Machine-learning estimates, not calculations

## C2/m NbAs2(20-1) on Cmcm TlI(010)
ML-estimated r2SCAN+rVV10 results
remark: this method failed a lab check: work of separation
ideal work of separation: 0.6 J m-2

## bcc Mo(100)/cubic FeCo(110)
ML-estimated r2SCAN+rVV10 results
ideal work of separation: 4.6 J m-2

## orthorhombic SiS$_{2}$(100)/trigonal MgCl$_{2}$(0001)
ML-estimated r2SCAN+rVV10 results
ideal work of separation: 0.1 J m-2

## orthorhombic Co$_{2}$Si(100)/orthorhombic Ag$_{2}$BaSnS$_{4}$(001)
ML-estimated r2SCAN+rVV10 results
remark: this method failed a lab check: work of separation
ideal work of separation: 2.3 J m-2

## Pm-3m SrHg(110) on F-43m CdTe(100)
ML-estimated r2SCAN+rVV10 results
remark: this method failed a lab check: work of separation
ideal work of separation: 1 J m-2

## ZnWO$_{4}$(010)–Ir(111) interface
ML-estimated r2SCAN+rVV10 results
remark: this method failed a lab check: a work of adhesion's change between two substrates
ideal work of separation: 1 J m-2

## L12 ScRh$_{3}$(110)/tetragonal FePt(100)
ML-estimated r2SCAN+rVV10 results
ideal work of separation: 5.8 J m-2

## cubic Mo$_{3}$Ga(110)/cubic Bi$_{4}$Si$_{3}$O$_{12}$(110)
ML-estimated r2SCAN+rVV10 results
remark: this method failed a lab check: work of separation
ideal work of separation: 2.7 J m-2